Estimates, from a fitted model

# ML-estimated bulk modulus B [GPa]; ML-estimated Vickers hardness [GPa]
Ca0.98Ba0.03Sn1.01Fe0.01Ge0.98O5: 115 5.9
cubic Hg1 S4 Sc2 (space group Fd-3m): 82 2.7
Er1 In1 Sb5 Tl3: 47.2 1.6
NbTe1.9S0.1: 45.5 2.1
Ir4 Sb11 Sn1 Y1: 106 5.6
Zr3Ge: 112 8
K24 Si136: 83 6.3
Sr2MgSbN (space group P21/m): 54 4.2
As3 Ba4: 34.8 1.8
BaYbGe4N7: 146 14
Sr0.85Mg0.15Cl2: 34.9 0.69
Ag4 Ru1: 122 1.7
Cs1 Ni3: 44.8 2.9
Co1 Ga1 O2: 188 8
Bi1 Hg1 Yb1: 48.1 1.2
K24Ge136: 54 3.5